Surrogate-model predictions

Task: estimate the ML-HSE06 result for the 1NN complex of the N_O substitutional defect with the As_O substitutional defect in hexagonal La2O3.
Answer: binding energy of the pair in charge state 0 1.24 eV

Q: What does ML-HSE06 give for a complex of O in place of one C atom and a Na interstitial in 4H-SiC?
A: The binding energy (positive if they attract) (O_C(+1) + Na_i(+1) → O_C–Na_i(+2)) is 0.03 eV.

Q: What does ML-estimated HSE06 give for the Ag_Si substitutional defect with the F_O substitutional defect as its nearest neighbour in hafnon, HfSiO4?
A: The binding energy, neutral complex from neutral partners is 6.52 eV.

Task: estimate the ML-predicted HSE06 result for the Zn-on-Al substitution in the first coordination shell of an interstitial Li atom in α-Al2O3.
Answer: binding energy (positive if they attract) (Zn_Al(+1) + Li_i(+1) → Zn_Al–Li_i(+2)) -0.05 eV

Q: What does ML-HSE06 give for a complex of carbon in place of one boron atom and an extra, interstitial lithium atom in bulk hexagonal BN?
A: The complex binding energy for total charge -1 is 1.69 eV.

Q: What does ML-HSE06 give for the Sr_Ga-C_i complex in zinc-blende GaAs?
A: The fixed-charge binding energy (q = -1) is 0.5 eV.

Q: What does surrogate HSE06 give for As on O's site next to S on O's site in beta-Ga2O3 in C2/m?
A: The fixed-charge binding energy (q = 0) is 0.39 eV.

Q: What does ML-HSE06 give for the nearest-neighbour configuration of the H interstitial and the N_i defect in o-HfO2 in Pca21?
A: The neutral binding energy is 3.6 eV.

Task: estimate the ML-estimated HSE06 result for interstitial C next to interstitial K in wurtzite GaN in P63mc.
Answer: Fermi-level-dependent binding energy at the valence band's top -0.59 eV

Task: estimate the ML-estimated HSE06 result for the 1NN complex of one C atom in place of a host O atom with Sc at a site normally held by Sn in rutile SnO2 in P42/mnm.
Answer: stabilization energy of the pair in C_O(+6) + Sc_Sn(-1) → C_O–Sc_Sn(+5) 3.74 eV

Task: estimate the ML-estimated hybrid DFT (HSE06) result for Ga on Si's site next to interstitial vanadium (V, which isn't a vacancy) in diamond cubic Si in Fd-3m.
Answer: association energy for neutral pair from neutral constituents (positive = bound) 1.64 eV

Task: estimate the ML-predicted HSE06 result for interstitial F next to interstitial Fe in alpha-quartz SiO2 in P3221.
Answer: binding energy (positive if they attract) (Fermi level at the conduction band's bottom) 0.34 eV